Estimated by a model fitted to DFT

| formula | theory | work of separation [J/m²] |
|---|---|---|
| germanium difluoride (101) (P212121) grown on boron nitride (0001) (P63/mmc) | ML-estimated r²SCAN+rVV10 | 0.23 |
| SrPd5 (0001) (P6/mmm) grown on tungsten ditelluride (001) (Pmn21) | ML-estimated r²SCAN+rVV10 | 1.52 |
| NbIr (110) (P4/mmm) grown on lead (100) (Fm-3m) | ML-estimated r²SCAN+rVV10 | 2.43 |
| tungsten disilicide (101) (I4/mmm) grown on MgAg (110) (Pm-3m) | ML-estimated r²SCAN+rVV10 | 2.28 |